Machine-learning estimates, not calculations

Task: estimate the ML-HSE06 result for the (Cu_i + Ca_Si) complex in sinoite (N2OSi2).
Answer: pair binding energy (positive if bound) for Ca_Si²⁻ + Cu_i⁻ -> (Ca_Si-Cu_i)³⁻ -0.34 eV

Task: estimate the estimated HSE06 result for the (B_C + Ag_Si) complex in beta-CSi.
Answer: pair binding energy (positive if bound) for Ag_Si⁻ + B_C⁻ -> (Ag_Si-B_C)²⁻ 0.75 eV

Q: What does estimated HSE06 give for Mg on Zn's site next to Re on Zn's site in InGaZnO4 (space group P2/m) (an ordered alloy)?
A: The pair binding energy (positive if bound) for neutral defects is 0.04 eV.

Task: estimate the ML-estimated HSE06 result for the (N_i + Ta_Zn) complex in SeZn.
Answer: pair binding energy (positive if bound) for Ta_Zn⁺ + N_i⁻ -> (Ta_Zn-N_i)⁰ 1 eV

Task: estimate the ML-predicted HSE06 result for the (V_Si + V_N) complex in β-N4Si3.
Answer: pair binding energy (positive if bound) for V_N⁺ + V_Si²⁻ -> (V_N-V_Si)⁻ 4.06 eV

Q: What does ML-HSE06 give for the (Sn_Y + Nb_Y) complex in cubic O3Y2?
A: The pair binding energy (positive if bound) for Nb_Y⁰ + Sn_Y⁻ -> (Nb_Y-Sn_Y)⁻ is 0.34 eV.

Q: What does ML-predicted HSE06 give for the (Mn_i + Zn_Ge) complex in Ge?
A: The pair binding energy (positive if bound) for Zn_Ge²⁻ + Mn_i²⁺ -> (Zn_Ge-Mn_i)⁰ is 1.46 eV.

Q: What does estimated HSE06 give for the (V_Al + W_Al) complex in AlN?
A: The pair binding energy (positive if bound) for W_Al²⁺ + V_Al⁰ -> (W_Al-V_Al)²⁺ is 2 eV.

Task: estimate the ML-predicted HSE06 result for the (Co_i + Sn_Hf) complex in monoclinic HfO2.
Answer: pair binding energy (positive if bound) for Fermi level at the conduction band minimum 0.2 eV

Q: What does estimated HSE06 give for the (Ni_i + Sn_Mg) complex in MgO?
A: The pair binding energy (positive if bound) for Sn_Mg⁻ + Ni_i⁰ -> (Sn_Mg-Ni_i)⁻ is 0.77 eV.

Task: estimate the ML-predicted HSE06 result for the (Hf_B + F_As) complex in cubic AsB.
Answer: pair binding energy (positive if bound) for neutral defects 2.76 eV

Task: estimate the ML-estimated HSE06 result for Ag on Si's site next to Al on Si's site in diamond cubic Si (space group Fd-3m).
Answer: pair binding energy (positive if bound) for Ag_Si⁺ + Al_Si⁻ -> (Ag_Si-Al_Si)⁰ 1.21 eV

Q: What does ML-HSE06 give for the (Sn_Cd + Na_Cd) complex in CdTe?
A: The pair binding energy (positive if bound) for Fermi level at the conduction band minimum is 0.12 eV.

Q: What does ML-predicted HSE06 give for As on O's site next to Ca on Ga's site in β-Ga2O3 (space group C2/m)?
A: The pair binding energy (positive if bound) for neutral defects is 2.03 eV.

Task: estimate the surrogate HSE06 result for B on Zn's site next to Y on Zn's site in wurtzite ZnO (space group P63mc).
Answer: pair binding energy (positive if bound) for neutral defects -0.21 eV

Q: What does ML-estimated HSE06 give for the (H_i + Ag_B) complex in cubic BN (space group F-43m)?
A: The pair binding energy (positive if bound) for neutral defects is 4.96 eV.

Task: estimate the ML-estimated HSE06 result for the (W_Hf + Sn_Hf) complex in tetragonal HfO4Si (space group I41/amd).
Answer: pair binding energy (positive if bound) for Sn_Hf⁰ + W_Hf⁺ -> (Sn_Hf-W_Hf)⁺ 0 eV

Task: estimate the ML-predicted HSE06 result for the (V_Ge + Ca_Si) complex in zinc-blende GeSi (atomically ordered alloy).
Answer: pair binding energy (positive if bound) for neutral defects 2.54 eV

Task: estimate the surrogate HSE06 result for the (Be_Ga + Ba_Ga) complex in GaN.
Answer: pair binding energy (positive if bound) for Ba_Ga⁰ + Be_Ga⁻ -> (Ba_Ga-Be_Ga)⁻ 0.98 eV

Q: What does estimated HSE06 give for the (Fe_i + K_Ge) complex in alpha-quartz GeO2 (space group P3121)?
A: The pair binding energy (positive if bound) for K_Ge³⁻ + Fe_i⁺ -> (K_Ge-Fe_i)²⁻ is 3 eV.

Q: What does ML-predicted HSE06 give for the (Zr_Ga + Zn_In) complex in CuAu-type As2GaIn (atomically ordered alloy)?
A: The pair binding energy (positive if bound) for neutral defects is 0.93 eV.

Q: What does estimated HSE06 give for the (V_As + Se_As) complex in AsGa?
A: The pair binding energy (positive if bound) for Se_As⁺ + V_As⁺ -> (Se_As-V_As)²⁺ is -0.04 eV.

Q: What does estimated HSE06 give for Si on Cu's site next to a vacancy of O in Cu2O (space group Pn-3m)?
A: The pair binding energy (positive if bound) for Si_Cu⁻ + V_O⁰ -> (Si_Cu-V_O)⁻ is 0.13 eV.

Task: estimate the ML-estimated HSE06 result for the (Fe_i + Al_Sn) complex in rutile O2Sn.
Answer: pair binding energy (positive if bound) for Fermi level in the middle of the gap 1.62 eV